## RuYGe (No. 139)
ML-DFT-r2SCAN results
TD: 351 K

## Mn7Se8 (No. 115)
ML-DFT-r2SCAN results
TD: 176 K

## Au5Rh10Pd3Ca (No. 65)
ML-DFT-r2SCAN results
TD: 294 K

## Tl4SnSe3 (I4/mcm)
ML-r²SCAN+rVV10 results
TD: 157 K

## Al3GaSr4Se12 (No. 139)
ML-r²SCAN+U results
TD: 241 K

## GaBiO2Se (No. 99)
ML-DFT-r2SCAN results
TD: 301 K

## FeGa2Sn (I-4)
ML-DFT-r2SCAN results
TD: 293 K

## AlRh4La2Ge3 (No. 115)
ML-DFT-r2SCAN results
TD: 272 K

## YPt2Al3 (P6/mmm)
ML-DFT-r2SCAN results
TD: 373 K

## PtGa4Cr2Mn (No. 164)
ML-DFT-r2SCAN results
TD: 313 K

## MoTi2C2I2O7 (No. 166)
ML-r²SCAN+U results
TD: 288 K

## SrMg2WN4 (Pmn21)
ML-DFT-r2SCAN results
TD: 404 K

## La3CoGa2O9 (P-3m1)
ML-r²SCAN+U results
TD: 577 K

## GaNaK2As2 (No. 72)
ML-DFT-r2SCAN results
TD: 241 K

## PdSiS4 (P2/m)
ML-r²SCAN+rVV10 results
TD: 352 K

## ZnMgGd (No. 189)
ML-DFT-r2SCAN results
TD: 252 K

## C4H4CuN3O3 (No. 62)
ML-r²SCAN+rVV10 results
TD: 335 K

## Hf2AuAg3 (P4mm)
ML-DFT-r2SCAN results
TD: 238 K

## La6C2O3N (C2/m)
ML-DFT-r2SCAN results
TD: 380 K

## Mo2Ga6VTi24 (No. 74)
ML-DFT-r2SCAN results
TD: 408 K

## SrPt2GeHf (No. 129)
ML-DFT-r2SCAN results
TD: 217 K

## TlAuLi (No. 194)
ML-DFT-r2SCAN results
TD: 125 K

## Co2BaGe2 (No. 139)
ML-DFT-r2SCAN results
TD: 289 K

## Zn4Ni5Nb (No. 123)
ML-DFT-r2SCAN results
TD: 413 K

## In8ZrCe2La (No. 63)
ML-DFT-r2SCAN results
TD: 246 K

## Ba3SbAs (No. 62)
ML-r²SCAN+rVV10 results
TD: 150 K

## Rh5Pd5Ti2 (No. 65)
ML-DFT-r2SCAN results
TD: 409 K

## Bi4(BO3)4(O2) (P-1)
ML-DFT-r2SCAN results
TD: 371 K

## BeBaGeO4 (No. 147)
ML-DFT-r2SCAN results
TD: 422 K

## Sn4Pt2GaSr (No. 38)
ML-DFT-r2SCAN results
TD: 198 K

## Cu2CaAs2 (No. 129)
ML-r²SCAN+rVV10 results
TD: 294 K

## Sc3SbO2 (No. 164)
ML-DFT-r2SCAN results
TD: 419 K